Output of a DFT surrogate for materials that may not exist

MgIr2 on InAlP2(001)
functional: ML-r2SCAN
interface energy E_int: 0.3 J/m²